Estimated by a model fitted to DFT

Cmcm TiSi2(010) on P-62m TaN(10-11)
functional: ML-estimated r2SCAN+rVV10
work of separation per unit area: 3.12 J/m2

Pm-3n Nb3Pt(100) on Fm-3m YB12(110)
functional: ML-estimated r2SCAN+rVV10
work of separation per unit area: 4.87 J/m2

K(110) on CaMoO4(112)
functional: ML-estimated r2SCAN+rVV10
remark: this method failed a lab check: a work of adhesion's change between two substrates
interface separation energy: 0.68 J/m2

TaB2(0001) with a FeCo(110) overlayer
functional: ML-estimated r2SCAN+rVV10
work of separation per unit area: 5.35 J/m2

MgB9N(0001) with a NbRh3(111) overlayer
functional: ML-estimated r2SCAN+rVV10
remark: this method failed a lab check: work of separation
work of separation per unit area: 5.26 J/m2

Fe3Al(110) with a CuTe(001) overlayer
functional: ML-estimated r2SCAN+rVV10
work of separation per unit area: 1.21 J/m2

HgIn(10-14) with a Ta2C(01-11) overlayer
functional: ML-estimated r2SCAN+rVV10
work of separation per unit area: 2.1 J/m2

KPrTe2(0001) with a Ta2GaC(0001) overlayer
functional: ML-estimated r2SCAN+rVV10
remark: this method failed a lab check: work of separation
work of separation per unit area: 0.6 J/m2

Pm-3m HfIr3(110) on I4/m Ga2Te5(101)
functional: ML-estimated r2SCAN+rVV10
remark: this method failed a lab check: work of separation
work of separation per unit area: 2.91 J/m2

Pm-3m YAg(110) on Pm-3n W(110)
functional: ML-estimated r2SCAN+rVV10
work of separation per unit area: 3.46 J/m2

Ga(010) on Mg-ended KMgF3(001) (cubic perovskite structure)
functional: ML-estimated r2SCAN+rVV10
remark: this method failed a lab check: a work of adhesion's change between two substrates
interface separation energy: 0.3 J/m2

SnS(100) with a ZrTe2(0001) overlayer
functional: ML-estimated r2SCAN+rVV10
remark: this method failed a lab check: work of separation
work of separation per unit area: 0.34 J/m2

Fe4N(100) with a Zr3Te(100) overlayer
functional: ML-estimated r2SCAN+rVV10
work of separation per unit area: 3.32 J/m2

RbSmSe2(0001) with a CuS(0001) overlayer
functional: ML-estimated r2SCAN+rVV10
remark: this method failed a lab check: work of separation
work of separation per unit area: 0.42 J/m2

ZrRu(110) with an Ac(111) overlayer
functional: ML-estimated r2SCAN+rVV10
work of separation per unit area: 2.53 J/m2

AlInP2(100) [zincblende (110)] with a Rb2SnCl6(110) overlayer
functional: ML-estimated r2SCAN+rVV10
work of separation per unit area: 0.36 J/m2

I4/m Zr5Te4(100) on P63mc CdBr2(0001) [4H polytype]
functional: ML-estimated r2SCAN+rVV10
remark: this method failed a lab check: work of separation
work of separation per unit area: 0.24 J/m2

Nb4N5(100) with a TaB(001) overlayer
functional: ML-estimated r2SCAN+rVV10
work of separation per unit area: 3.24 J/m2

NaI(100) with a TiAlN2(001) [rock salt (100)] overlayer
functional: ML-estimated r2SCAN+rVV10
remark: this method failed a lab check: work of separation
work of separation per unit area: 0.51 J/m2

NaHF2(01-12) with a RbBr(110) overlayer
functional: ML-estimated r2SCAN+rVV10
work of separation per unit area: 0.27 J/m2

R32 Ni3Se2(10-11) on Fd-3m Si(110)
functional: ML-estimated r2SCAN+rVV10
remark: this method failed a lab check: work of separation
work of separation per unit area: 1.54 J/m2

BaZrN2(001) with a ThSe(100) overlayer
functional: ML-estimated r2SCAN+rVV10
remark: this method failed a lab check: work of separation
work of separation per unit area: 1.21 J/m2

Fm-3m Pd(110) on C2/m Zn2V2O7(021)
functional: ML-estimated r2SCAN+rVV10
remark: this method failed a lab check: work of separation
work of separation per unit area: 1.23 J/m2

Dy2O2Te(103) with a Ta(100) overlayer
functional: ML-estimated r2SCAN+rVV10
remark: this method failed a lab check: work of separation
work of separation per unit area: 2.12 J/m2

SrN2O6(110) with a BaF2(110) overlayer
functional: ML-estimated r2SCAN+rVV10
work of separation per unit area: 0.51 J/m2

HfMo2(100) with a Nb5Ge3(110) overlayer
functional: ML-estimated r2SCAN+rVV10
work of separation per unit area: 4.45 J/m2

Fe(100) with a Ni5Ge3(100) overlayer
functional: ML-estimated r2SCAN+rVV10
work of separation per unit area: 3.79 J/m2

BaB2Se6(001) with a Ga2Se3(010) overlayer
functional: ML-estimated r2SCAN+rVV10
work of separation per unit area: 0.29 J/m2

NbRuSb(100) with an AcOCl(001) overlayer
functional: ML-estimated r2SCAN+rVV10
work of separation per unit area: 1.06 J/m2

Ba2ZnBi2(010) with an AgYTe2(001) overlayer
functional: ML-estimated r2SCAN+rVV10
work of separation per unit area: 0.67 J/m2

Cd2GeAs4(001) with a NbGa3(001) overlayer
functional: ML-estimated r2SCAN+rVV10
remark: this method failed a lab check: work of separation
work of separation per unit area: 1.5 J/m2

TaRu(101) with a NbSb2(20-1) overlayer
functional: ML-estimated r2SCAN+rVV10
work of separation per unit area: 3.16 J/m2